Machine-learning estimates, not calculations

At the ML-r2SCAN+rVV10 level, a Co(0001) (P63/mmc)/Bi2Se3(0001) (R-3m) stack (remark: this method failed a lab check: work of separation) shows an interface separation energy of 1.1 J/m2. According to ML-r2SCAN+rVV10, a NiAs(10-10) (P63/mmc)/ZnSnF6(01-12) (R-3) stack (remark: this method failed a lab check: work of separation) has an interface separation energy of 0.3 J/m2. At the ML-r2SCAN+rVV10 level, a LuMg(100) (Pm-3m)/BaNbO3(100) (Pm-3m) stack shows an interface separation energy of 2.5 J/m2. At the ML-r2SCAN+rVV10 level, a TiSi2(010) (Cmcm)/YSi2(101) (I41/amd) stack shows an interface separation energy of 2.5 J/m2. At the ML-r2SCAN+rVV10 level, I4/mcm Zr2Ni(110) on P6/mmm TiB2(0001) shows an interface separation energy of 7 J/m2. At the ML-r2SCAN+rVV10 level, Al(001) on a TiC(001) substrate (remark: this method has passed no lab check, and failed one on pairs that react) shows a work of interfacial separation per unit area of 2 J/m2. At the ML-r2SCAN+rVV10 level, P63/mmc Ti(0001) on Fd-3m ZrW2(110) shows an interface separation energy of 5 J/m2. At the ML-r2SCAN+rVV10 level, a CoGe(001) (C2/m)/LaRh(010) (Cmcm) stack shows an interface separation energy of 2.7 J/m2. At the ML-r2SCAN+rVV10 level, a Te(10-10) (P3121)/FeGa3(101) (P42/mnm) stack shows an interface separation energy of 1.7 J/m2. According to ML-r2SCAN+rVV10, a Cu(100) (Fm-3m)/Ti2GaN(0001) (P63/mmc) stack has an interface separation energy of 4.5 J/m2. According to ML-r2SCAN+rVV10, Ni(001) on an IrO2(101) substrate (remark: this method has passed no lab check, and failed one on pairs that react) has a work of interfacial separation per unit area of 3.5 J/m2. At the ML-r2SCAN+rVV10 level, Ta(110) on a V2C(111) substrate (remark: this method has passed no lab check, and failed one on pairs that react) shows a work of interfacial separation per unit area of 4.5 J/m2. At the ML-r2SCAN+rVV10 level, Ru(0001) on a RhSi(001) substrate (remark: this method has passed no lab check, and failed one on pairs that react) shows a work of interfacial separation per unit area of 4.2 J/m2. According to ML-r2SCAN+rVV10, a PtCoO2(0001) (R-3m)/KPrS2(0001) (R-3m) stack (remark: this method failed a lab check: work of separation) has an interface separation energy of 1.2 J/m2. According to ML-r2SCAN+rVV10, a CrO2(101) (P42/mnm)/Pd3Te2(021) (Cmcm) stack has an interface separation energy of 1.2 J/m2. At the ML-r2SCAN+rVV10 level, a V6Si5(110) (Ibam)/LiTl(111) (Pm-3m) stack shows an interface separation energy of 1.8 J/m2. According to ML-r2SCAN+rVV10, a SrSnO3(001) (Pnma)/LaCuOSe(102) (P4/nmm) stack has an interface separation energy of 1.2 J/m2. According to ML-r2SCAN+rVV10, a Ti2AlC(0001) (P63/mmc)/BaSi2O5(100) (Pnma) stack (remark: this method failed a lab check: work of separation) has an interface separation energy of 0.4 J/m2. At the ML-r2SCAN+rVV10 level, Aem2 Ta3S2(010) on Fddd Sc2Se3(001) (remark: this method failed a lab check: work of separation) shows an interface separation energy of 0.4 J/m2. According to ML-r2SCAN+rVV10, a LaRu2(100) (Fd-3m)/La(0001) (P63/mmc) stack has an interface separation energy of 2.9 J/m2. At the ML-r2SCAN+rVV10 level, a LaRh(010) (Cmcm)/CuSbS2(001) (Pnma) stack (remark: this method failed a lab check: work of separation) shows an interface separation energy of 1.7 J/m2. According to ML-r2SCAN+rVV10, a CuInSe2(101) (I-42d)/InSe(0001) (P63/mmc) stack has an interface separation energy of 0.2 J/m2. At the ML-r2SCAN+rVV10 level, Ce(111) on a Ta-terminated tungsten carbide-structured TaN(10−12) substrate (remark: this method has passed no lab check, and failed one on pairs that react) shows a work of interfacial separation per unit area of 3.2 J/m2. According to ML-r2SCAN+rVV10, a Nb3S4(10-10) (P63/m)/Ca3GeO(121) (Imma) stack (remark: this method failed a lab check: work of separation) has an interface separation energy of 1.5 J/m2. At the ML-r2SCAN+rVV10 level, a PtO2(100) (Pnnm)/SrHCl(001) (P4/nmm) stack shows an interface separation energy of 0.6 J/m2. At the ML-r2SCAN+rVV10 level, a PdAs2(110) (Pa-3)/TlBiS2(10-14) (R-3m) stack (remark: this method failed a lab check: work of separation) shows an interface separation energy of 0.8 J/m2. According to ML-r2SCAN+rVV10, an Ag(110) (Fm-3m)/AuBr(001) (P42/ncm) stack (remark: this method failed a lab check: work of separation) has an interface separation energy of 0.6 J/m2. At the ML-r2SCAN+rVV10 level, Ba(110) on a Pd-terminated PdCoO2(0001) substrate (remark: this method has passed no lab check, and failed one on pairs that react) shows a work of interfacial separation per unit area of 2.9 J/m2. According to ML-r2SCAN+rVV10, R-3 Pd20Te7(01-12) on P4/mmm TiAl(001) has an interface separation energy of 4.4 J/m2. According to ML-r2SCAN+rVV10, an YH2(111) (Fm-3m)/BaMg2Sb2(0001) (P-3m1) stack (remark: this method failed a lab check: work of separation) has an interface separation energy of 0.9 J/m2. According to ML-r2SCAN+rVV10, P63/mmc Hf(0001) on Amm2 BaTiO3(100) (remark: this method failed a lab check: work of separation) has an interface separation energy of 3.1 J/m2. At the ML-r2SCAN+rVV10 level, a Ni3Si(111) (Pm-3m)/PbSe(111) (Fm-3m) stack (remark: this method failed a lab check: work of separation) shows an interface separation energy of 1.1 J/m2.